A fitted model's guesses for real and hypothetical materials (not first-principles results):

NbIr on F-terminated diamond(111) / ML-r²SCAN / interface energy: -2.93 J/m²
Si(110) covered by VP, with segregated P / ML-r²SCAN / interface energy: 1.24 J/m²